Estimates, from a fitted model

Columns: ML-estimated work function [eV]; ML-estimated melting point [K]; ML-estimated thermal conductivity [W/mK]; ML-estimated shear modulus [GPa]; ML-estimated highest Raman-active frequency [cm-1]
CaTi6: 3.57, 1548, 14.3, 39.2, 280
Ir0.9Rh0.1: 5.47, 2522, 125, 211, 210
RuGe0.42Sb2Te0.58: 4.85, 1214, 2.36, 49.1, 250
Mn$_{0.9}$Ti$_{0.1}$ (Im-3m, no. 229): 4.24, 1540, 8.8, 77, 340
BaCaGe: 2.74, 1458, 1.07, 18.7, 190
MnB$_{6}$: 4.80, 2092, 29.0, 226, 1000
PbBi$_{0.7}$Sb$_{1.3}$Te$_{4}$: 5.10, 857, 0.90, 20.1, 150
OsO: 5.16, 1988, 52, 104, 480
La$_{0.85}$Tm$_{0.15}$: 3.19, 1194, 9.8, 15.6, 130
Eu4As6O11: 4.21, 1241, 2.50, 27.9, 660
Li$_{6}$TaIn$_{3}$Pd$_{3}$: 3.78, 1105, 37.8, 26.0, 390
SnH$_{5}$CN$_{2}$Cl$_{3}$: 5.00, 450, 1.09, 6.0, 3000
Ge$_{2}$As$_{5}$: 4.78, 809, 5.1, 24.5, 290
PrAl₀.₁B₅.₇₇: 3.06, 2871, 66, 111, 1200
Gd(InSe$_{2}$)$_{3}$: 4.85, 1241, 0.76, 20.6, 230
CsAgS$_{4}$: 4.33, 729, 0.62, 7.9, 470